Formula & Space group & System & Functional & Result \\
\hline
Ba₃Mg₃Nb₄Fe₂O₁₈ & P1̄, triclinic & at T = 300 K & ML-r2SCAN+U & phonon thermal conductivity of the isotopically pure crystal 2.56 W/(m K) \\
Nd4N2O3 & C2/c & at 300 K & ML-r2SCAN & phonon thermal conductivity of the isotopically pure crystal 4.7 W/(m K) \\
NaCaSbTe3 & Pnnm & at 300 K & ML-r2SCAN+rVV10 & phonon thermal conductivity of the isotopically pure crystal 1.01 W/(m K) \\
MgSiO₃ & Pnma, orthorhombic & at T = 300 K & ML-r2SCAN & phonon thermal conductivity of the isotopically pure crystal 16.8 W/(m K) \\
Ho₂Sn₂O₇ pyrochlore & - & at T = 300 K & ML-r2SCAN & phonon thermal conductivity of the isotopically pure crystal 3.3 W/(m K) \\
MgBeSiSb₄ & P1̄, triclinic & temperature: 300 & ML-r2SCAN & isotopically pure average lattice thermal conductivity at 300 K (r2SCAN, BTE) 5.3 W/(m K) \\
Sc₂Sn₂O₇ & Pmmn, orthorhombic & at T = 300 K & ML-r2SCAN & phonon thermal conductivity of the isotopically pure crystal 3.6 W/(m K) \\
CGa(BO3)2 & P-1 & at 300 K & ML-r2SCAN+U & phonon thermal conductivity of the isotopically pure crystal 10.2 W/(m K) \\